Learned estimates of DFT results

formula; functional; remark; static relative permittivity εr
amorphous Hf–Y–O–N (33.3 at.% Hf, 9.4 at.% Y, 10.3 at.% O and 47 at.% N); ML-r2SCAN meta-GGA; a learned potential made the glass; 24.6
amorphous In–Zn–O (33 at.% In, 8.8 at.% Zn and 58.2 at.% O); ML-r2SCAN meta-GGA; a learned potential made the glass; 15.6
amorphous In–Sn–Al–Ga–O (11.3 at.% In, 11 at.% Sn, 10.2 at.% Al, 5.3 at.% Ga and 62.2 at.% O); ML-r2SCAN meta-GGA; a learned potential made the glass; 13.2
amorphous La61Ta39 oxide; ML-r2SCAN meta-GGA; a learned potential made the glass; 22.2
amorphous InGeTe (atomic ratio In:Ge:Te = 11:43:46); ML-r2SCAN meta-GGA; a learned potential made the glass; 29.8
amorphous AsSbTeSe (atomic ratio As:Sb:Te:Se = 19:40:29:12); ML-r2SCAN meta-GGA; a learned potential made the glass; 39.3
amorphous Al68Hf32 oxide; ML-r2SCAN meta-GGA; a learned potential made the glass; 12.0
amorphous SiBP (atomic ratio Si:B:P = 71:6:23, ρ = 2.589 g/cm³); ML-r2SCAN meta-GGA; a learned potential made the glass; 18.9
amorphous SiAsSe (atomic ratio Si:As:Se = 32:22:46); ML-r2SCAN meta-GGA; a learned potential made the glass; 7.6
amorphous Si–Nb–O–N (28.7 at.% Si, 7.2 at.% Nb, 41.7 at.% O and 22.4 at.% N); ML-r2SCAN meta-GGA; a learned potential made the glass; 7.9
amorphous Ga–In–Zn–O (26.6 at.% Ga, 9.4 at.% In, 4.9 at.% Zn and 59 at.% O); ML-r2SCAN meta-GGA; a learned potential made the glass; 12.7
amorphous Zr–P–O (19.1 at.% Zr, 12.2 at.% P and 68.7 at.% O); ML-r2SCAN meta-GGA; a learned potential made the glass; 13.1
amorphous Bi–Ta–B–O (32.1 at.% Bi, 4.6 at.% Ta, 1.5 at.% B and 61.8 at.% O); ML-r2SCAN meta-GGA; a learned potential made the glass; 27.0
amorphous Sn–Zn–Ga–O (25.7 at.% Sn, 9.6 at.% Zn, 1.5 at.% Ga and 63.2 at.% O); ML-r2SCAN meta-GGA; a learned potential made the glass; 14.6
amorphous Te–Nb–O (22.9 at.% Te, 8.9 at.% Nb and 68.2 at.% O); ML-r2SCAN meta-GGA; a learned potential made the glass; 26.2
amorphous B–Al–Si–O (21.4 at.% B, 16.7 at.% Al, 1.6 at.% Si and 60.3 at.% O); ML-r2SCAN meta-GGA; a learned potential made the glass; 5.32
amorphous Hf61Mg20Lu19 oxide; ML-r2SCAN meta-GGA; a learned potential made the glass; 17.1
amorphous Si–Zr–O–N (34.9 at.% Si, 2.6 at.% Zr, 37.5 at.% O and 25 at.% N); ML-r2SCAN meta-GGA; a learned potential made the glass; 6.48
amorphous In–K–Zn–O (34.5 at.% In, 4.7 at.% K, 3.4 at.% Zn and 57.4 at.% O); ML-r2SCAN meta-GGA; a learned potential made the glass; 14.7
amorphous Hf73Ti14Zr13 oxide; ML-r2SCAN meta-GGA; a learned potential made the glass; 20.9
amorphous In–Si–Al–O (23.3 at.% In, 12 at.% Si, 2.3 at.% Al and 62.4 at.% O); ML-r2SCAN meta-GGA; a learned potential made the glass; 11.3
amorphous Ge23P29Se48; ML-r2SCAN meta-GGA; a learned potential made the glass; 10.6
amorphous AlGeAsSe (atomic ratio Al:Ge:As:Se = 9:19:31:41); ML-r2SCAN meta-GGA; a learned potential made the glass; 12.5
amorphous AgS (atomic ratio Ag:S = 29:71); ML-r2SCAN meta-GGA; a learned potential made the glass; 15.2